Output of a DFT surrogate for possibly hypothetical materials (not calculations).

We ran ML-r2SCAN+rVV10 on Cs5LiCaCu2I4Br6 [P1] and found that its hole mass is 8.9 m_e.
We ran ML-r²SCAN on Sc4VN5 [P-4m2] and found that its estimated band gap is 0.00 eV.
When Pd3AgZn4 [Pmmm] is calculated with ML-r²SCAN, the plasma frequency is 7.20 eV.
When Sn on K's site in Rb2KInSb2 [Ibam] (in the growth that favours it most) is calculated with ML-r2SCAN with HSE06 band edges (remark: further charges may be stable), the formation energy with Fermi level in mid gap is 0.54 eV.
When SrZr5 (0001) [P-3m1] is calculated with ML-r²SCAN, the work function is 2.68 eV.
We ran ML-r2SCAN+rVV10 on Ca2AgNi3Bi4 [P-3m1] and found that its estimated band gap is 0.00 eV.
We ran ML-r²SCAN on TaH6C2O2Br3 [P-1] and found that its hole mass is 6.3 m_e.
When FrRbCd8As6 [P4/mmm] is calculated with ML-r²SCAN, the mean electron mass is 0.135 electron masses.
We ran ML-r²SCAN on Sr2InCu4Pt [P-4m2] and found that its plasma frequency is 4.58 eV.
We ran ML-HSE06 on La2Ni4P3As [P-4m2] and found that its estimated band gap is 0.00 eV.
When Mg7Al4Ni [P-62m] is calculated with ML-r²SCAN, the bulk modulus is 58 GPa.
When GdNiSi3 (101) [I4mm] is calculated with ML-r2SCAN+rVV10, the surface energy is 1.59 J/m².
We ran ML-r²SCAN on CaAu3Si2 [C2/m] and found that its energy of formation is -0.41 eV per atom.
When the La–Ga antisite pair in YGa3La4O12 [Im-3] (charge: 0) is calculated with ML-r2SCAN+U, the energy to exchange two nearby atoms is 2.65 eV.
We ran ML-r2SCAN+rVV10 on rhombohedral InSe(0001) covered by orthorhombic Zr2Se(010) (remark: this method failed a lab check) and found that its work of separation is 1.67 J/m².
We ran ML-r2SCAN+rVV10 on 1L-MoSi2N4/WSi2(110) and found that its unrelaxed work of separation is 0.39 J/m².